These notes report only estimates from a machine-learned model of what the named methods would give, not calculations or measurements. Some random noise has been added.

The table lists the surrogate r2SCAN+rVV10 work of adhesion (energy per area to part the interface into relaxed surfaces, leaving the impurity where the energy is lower) for an overlayer of Au(111) on A-type sesquioxide-type La2O3(0001) with H at an areal density of 6.4 nm^-2 at the buried interface (remark: this method failed a lab check: a work of adhesion's change between two substrates) as about 0.6 J/m².
For a system consisting of the Be_C substitutional defect and the Sc interstitial on neighbouring sites in diamond, the surrogate HSE06 pair binding strength (energy by which the neutral pair lies below its separate neutral constituents) is about 9.2 eV.
Density functional theory with surrogate r2SCAN puts the interfacial segregation energy (energy at the preferred interface site, taking the semiconductor interior as zero) for substitutional Sb placed at the PtIn2 (relaxed from COD 9009697)-on-Si(001) interface (remark: an idealized interface) at -1.3 eV.
The neutral complex binding energy for the product of an adsorbed Mn atom falling into the Mo vacancy in monolayer MoTe2, according to surrogate HSE06, is 2.7 eV.
For an extra Fe atom between lattice sites where PdCu3 (relaxed from COD 5910109) meets Si(111) (remark: an idealized interface), surrogate r2SCAN gives the segregation energy per dopant atom as about -2.2 eV.
Density functional theory with surrogate r2SCAN puts the interface segregation energy (referenced to the dopant inside the semiconductor, negative if the best interface site attracts it) for Pd at an interstitial site in the interfacial region of MoSi2/Ge(111) (remark: an idealized interface) at -1.8 eV.
The value we adopt for the surrogate r2SCAN dopant segregation energy of the As_Si substitutional defect in the interfacial region of Li/Si(111) (remark: an idealized interface) is about -1.0 eV.
The defect-defect binding energy that surrogate HSE06 assigns to Ge (Fd-3m) with an extra Ru atom between lattice sites sitting right next to the Te_Ge substitutional defect (remark: all defects neutral) is 1.1 eV.
Surrogate HSE06 predicts the overall binding energy for a dopant-vacancy complex of composition Sb2Se2V in silicon (remark: all defects neutral) to be 9.0 eV.
Surrogate r2SCAN energy of segregation (dopant at the optimal interface site minus dopant in the semiconductor) for C on a host lattice site at the interface of Ge(001) with an overlayer of TiAl2 (remark: an idealized interface): -1.6 eV.
When the Al_i defect at the interface between NiGa (CsCl type) and Si(001) (remark: an idealized interface) is treated with surrogate r2SCAN, the segregation energy per atom (most stable interface position minus a position inside the semiconductor) is -2.4 eV.
The predicted defect-defect binding energy for one Au atom in place of a host Si atom adjacent to an extra Nb atom between lattice sites in SiO2 (P3221) (remark: all defects neutral), using surrogate HSE06, is 10.19 eV.
Surrogate HSE06 puts the pair binding energy for the V_Al defect and Cu at an interstitial site in adjacent positions in the LaAlO3 (R-3c) lattice (remark: all defects neutral) at about 7.6 eV.
Result for a single La atom replacing Si in the first coordination shell of Ag on the Si sublattice in SiGe, ordered as zinc blende (the real alloy is random), surrogate HSE06 level, defect binding energy (pair and separate parts all uncharged, positive means bound): 0.9 eV.
Surrogate HSE06 | an interstitial Mn atom as a nearest neighbour of the Pt-on-Si substitution in silicon | pair binding energy (energy of the isolated neutral defects minus that of the neutral pair) | 1.4 eV
